Machine-learning estimates, not calculations

estimated HSE06 hybrid DFT predicts that a complex of a lutetium dopant on a hafnium site and a strontium dopant on a hafnium site in orthorhombic hafnium oxide (HfO2) (Pca21) (remark: shallow levels aren't counted) has a transition level above valence band (+1/0) of 0.58 eV.